{"formula": "melt-quenched amorphous B0.69Si0.24Ni0.07 (2.158 g/cm3)", "xc": "ML-r²SCAN+rVV10", "remark": "a learned potential made the glass", "energy of formation ΔE_f [eV per atom]": 0.26}